Crystal, Symmetry, Functional, Plasmonic FOM (−Re ε/Im ε) at 633 nm
Ca₃Ni₇Ga₂, #166, ML-DFT-r2SCAN, 0.60
Ca₂Au₆Zn₉, #191, ML-DFT-r2SCAN, 1.40
Sr₅PtAu₄, #123, ML-DFT-r2SCAN, 0.24
Y₆Zr₃TaNb₂C₃, #38, ML-DFT-r2SCAN, 0.08
NMgIr₂Sc, #119, ML-DFT-r2SCAN, 0.08
YPtCuSn2, I-4m2, ML-DFT-r2SCAN, 0.04
CaRuGe₃, #10, ML-DFT-r2SCAN, 0.02
Sr₅Hf₃Sc₆Cd₂Sn₂, #123, ML-DFT-r2SCAN, 0.16
Y₄Al₆SiGe, #25, ML-DFT-r2SCAN, 0.03
NbCoIrZn, #216, ML-DFT-r2SCAN, 0.01
V₃Ge₂Au₂, #12, ML-DFT-r2SCAN, 0.01
Ba₂Au₄Ga₃Al, #58, ML-DFT-r2SCAN, 0.50
Ti₁₂In₂Sb₃As, #4, ML-DFT-r2SCAN, 0.06
ordered Zr₂.₅Ti₀.₅Zn₂, #10, ML-DFT-r2SCAN, 0.01
MgPd₅In₂, #139, ML-DFT-r2SCAN, 0.62
Ba₂PdZn, #38, ML-DFT-r2SCAN, 0.44
Sc₂TiB₂Sb₃Pd, #25, ML-DFT-r2SCAN, 0.00
In₁₂GaLa₃, #123, ML-DFT-r2SCAN, 1.11
BaRhAuZn₂, #11, ML-r2SCAN+rVV10, 0.17
Er₆Nd₂C, #2, ML-DFT-r2SCAN, 0.06
Ca₃ZnIn₃Ag₃, #187, ML-DFT-r2SCAN, 0.76
Lu₂Ni₃B₆, #65, ML-DFT-r2SCAN, 0.25
CuIn₃Sn, #12, ML-DFT-r2SCAN, 1.40
La₃Rh₂Ge₄, #12, ML-DFT-r2SCAN, 0.01